ML-HSE06 predicts that monoclinic Na1 S4 Ti1 [No. 14] has a high-frequency dielectric constant ε∞ of 5.77.